This document contains no calculations or measurements, only machine-learned estimates of what each named method would give. Some random noise has been added.

For a dopant-vacancy complex of composition BNV in Si-I, the overall cluster binding energy (all species neutral, positive when more stable than the fully separated parts) at the ML-HSE06 level of theory is 3.2 eV.
With ML-HSE06, the binding energy (positive if they attract) (between neutral defects) for S substituting for O adjacent to B substituting for Hf in hafnium zirconate (Pc, #7, ordered alloy) is 1.7 eV.
Note that the ML-r2SCAN minimum segregation energy (interface minus semiconductor interior, at the most favourable site) for a single Ti interstitial at the interface that SiGe(001) forms with VGe₂ (remark: an idealized interface) is -2.73 eV.
The value we adopt for the ML-r2SCAN relaxed work of separation (cost per unit area of detaching the film, with the impurity on the more favourable face) of the interface between Sb(0001) and β-gallia-type Al₂O₃(100) containing 6.1e14 atoms/cm² of C (remark: not checked against measurements) is 0.01 J/m2.
The ML-r2SCAN+rVV10 relaxed separation energy per unit area for Cu(111) on LiNbO₃(112̄0) with 1/3 ML of Si trapped beneath the film (remark: this method failed a lab check: a work of adhesion's change between two substrates) is about 1.3 J/m2.
For Li$_\text{i}$-Zr$_\text{i}$ in tetragonal stannous oxide, ML-HSE06 gives the binding energy of the complex for neutral defects (energy cost of separating the pair) as 0.8 eV.
